Estimated by a model fitted to DFT

corundum (Al2O3), complex of a single N atom replacing O and one Se atom in place of a host O atom at nearest-neighbour separation by ML-estimated HSE06 -> energy lowering upon pairing, N_O(-1) + Se_O(0) → N_O–Se_O(-1) 0.05 eV
monoclinic HfO2 in P21/c, complex of Nb at a site normally held by Hf and substitutional Mn on the Hf site at nearest-neighbour separation by ML-estimated HSE06 -> fixed-charge binding energy (q = -1) 0.71 eV